Estimates for ideal, clean interfaces

| crystal | method | remark | result |
|---|---|---|---|
| rhombohedral NiS(02-21) on top of WC-type MoP(10-10) | estimated r2SCAN+rVV10 | - | work per unit area to separate the interface into two free surfaces 1.47 J/m^2 |
| monoclinic Ga2O3(100) on top of rhombohedral CuAlO2(01-12) | estimated r2SCAN+rVV10 | - | work per unit area to separate the interface into two free surfaces 1.44 J/m^2 |
| ζ-Fe2N-structured W2C(111)/Pd(111) interface | estimated r2SCAN+rVV10 | this method has passed no lab check, and failed one on pairs that react | reversible work per unit area to separate the interface into two free surfaces 4.03 J/m^2 |
| hexagonal La(0001) on top of monoclinic TaAs2(10-1) | estimated r2SCAN+rVV10 | - | work per unit area to separate the interface into two free surfaces 2.68 J/m^2 |
| Pm-3m KMgH3(100) on Fd-3m MgAl2O4(100) | estimated r2SCAN+rVV10 | - | work per unit area to separate the interface into two free surfaces 2.06 J/m^2 |
| Pmmn Cu3Sn(100) on I-42m V3S(101) | estimated r2SCAN+rVV10 | - | work per unit area to separate the interface into two free surfaces 2.59 J/m^2 |
| C15 NdMg2(110) on top of spinel MgSc2S4(110) | estimated r2SCAN+rVV10 | this method failed a lab check: work of separation | work per unit area to separate the interface into two free surfaces 1.44 J/m^2 |
| L12 NbIr3(100) on top of D03 LaMg3(100) | estimated r2SCAN+rVV10 | - | work per unit area to separate the interface into two free surfaces 3.68 J/m^2 |
| hexagonal Tm(0001) on top of orthorhombic W2C(010) | estimated r2SCAN+rVV10 | - | work per unit area to separate the interface into two free surfaces 4.44 J/m^2 |
| Pm-3m CoAl(100) on Fd-3m CoCr2O4(110) | estimated r2SCAN+rVV10 | this method failed a lab check: work of separation | work per unit area to separate the interface into two free surfaces 2.71 J/m^2 |
| P-3m1 Zr5Te6(10-10) on I41/amd TbPO4(100) | estimated r2SCAN+rVV10 | this method failed a lab check: work of separation | work per unit area to separate the interface into two free surfaces 0.67 J/m^2 |
| P-6m2 TaN(11-20) on I-42d CuInS2(101) | estimated r2SCAN+rVV10 | this method failed a lab check: work of separation | work per unit area to separate the interface into two free surfaces 2.33 J/m^2 |